ML estimates (not first-principles results).

At the ML-HSE06+SOC level, In0.1875Al0.375Ga0.4375As/Al0.3125Ga0.6875As0.8125P0.1875 on GaAs(001) (remark: this method failed a lab check) shows a barrier height for holes going from In0.1875Al0.375Ga0.4375As to Al0.3125Ga0.6875As0.8125P0.1875 of 0.11 eV.
According to ML-HSE06+SOC, the junction between ZnSSe (87.5% Se) and InAlP (87.5% In) (substrate: GaAs(001)) (remark: this method failed a lab check) has a barrier height for holes going from ZnS0.125Se0.875 to In0.875Al0.125P of -0.52 eV.
At the ML-HSE06+SOC level, the junction between GaSb and InAlAs (6.25% In) (substrate: GaAs0.5625Sb0.4375(110)) (remark: this method failed a lab check) shows a barrier height for holes going from GaSb to In0.0625Al0.9375As of 1.40 eV.
At the ML-HSE06+SOC level, the junction between GaAsSb (81.25% Sb) and ZnS (substrate: InP(110)) (remark: this method failed a lab check) shows a barrier height for holes going from GaAs0.1875Sb0.8125 to ZnS of 1.78 eV.
At the ML-HSE06+SOC level, Zn0.625Cd0.375Te/AlSb on GaSb(001) (remark: this method failed a lab check) shows a barrier height for holes going from Zn0.625Cd0.375Te to AlSb of -0.29 eV.
At the ML-HSE06+SOC level, Si0.125Ge0.875/InAs0.6875P0.3125 on InP(001) (remark: this method failed a lab check) shows a barrier height for holes going from Si0.125Ge0.875 to InAs0.6875P0.3125 of 0.58 eV.
According to ML-HSE06+SOC, the junction between InAs and Al0.625Ga0.375As0.4375Sb0.5625 (substrate: GaSb(001)) (remark: this method failed a lab check) has a barrier height for holes going from InAs to Al0.625Ga0.375As0.4375Sb0.5625 of -0.21 eV.
At the ML-HSE06+SOC level, In0.1875Al0.625Ga0.1875As/AlAs0.875Sb0.125 on GaAs(001) (remark: this method failed a lab check) shows a barrier height for holes going from In0.1875Al0.625Ga0.1875As to AlAs0.875Sb0.125 of -0.01 eV.
At the ML-HSE06+SOC level, the junction between InGaAs (43.75% In) and AlSb (substrate: InAs0.6875P0.3125(001)) (remark: this method failed a lab check) shows a barrier height for holes going from In0.4375Ga0.5625As to AlSb of -0.15 eV.
According to ML-HSE06+SOC, the junction between Ge and In0.1875Ga0.8125As0.25P0.75 (substrate: Si(110)) (remark: this method failed a lab check) has a barrier height for holes going from Ge to In0.1875Ga0.8125As0.25P0.75 of 0.97 eV.
At the ML-HSE06+SOC level, the junction between AlAsSb (87.5% Sb) and GaAsSb (87.5% Sb) (substrate: GaAs(001)) (remark: this method failed a lab check) shows a barrier height for holes going from AlAs0.125Sb0.875 to GaAs0.125Sb0.875 of -0.46 eV.
At the ML-HSE06+SOC level, the junction between MgSe and In0.75Al0.25As0.375P0.625 (substrate: InP(001)) (remark: this method failed a lab check) shows a barrier height for holes going from MgSe to In0.75Al0.25As0.375P0.625 of -1.48 eV.
At the ML-HSE06+SOC level, the junction between GaAsSb (93.75% Sb) and InAlP (87.5% In) (substrate: InP(110)) (remark: this method failed a lab check) shows a barrier height for holes going from GaAs0.0625Sb0.9375 to In0.875Al0.125P of 1.32 eV.
At the ML-HSE06+SOC level, the junction between Al0.8125Ga0.1875As0.9375Sb0.0625 and Al0.625Ga0.375As0.5625P0.4375 (substrate: GaAs(001)) (remark: this method failed a lab check) shows a barrier height for holes going from Al0.8125Ga0.1875As0.9375Sb0.0625 to Al0.625Ga0.375As0.5625P0.4375 of 0.19 eV.
According to ML-HSE06+SOC, the junction between SiGe (87.5% Ge) and SiGe (6.25% Ge) (substrate: Ge(001)) (remark: this method failed a lab check) has a barrier height for holes going from Si0.125Ge0.875 to Si0.9375Ge0.0625 of 0.40 eV.
At the ML-HSE06+SOC level, the junction between In0.375Ga0.625As0.375P0.625 and Zn0.125Cd0.1875Mg0.6875Se (substrate: In0.3125Al0.6875P(001)) (remark: this method failed a lab check) shows a barrier height for holes going from In0.375Ga0.625As0.375P0.625 to Zn0.125Cd0.1875Mg0.6875Se of 1.12 eV.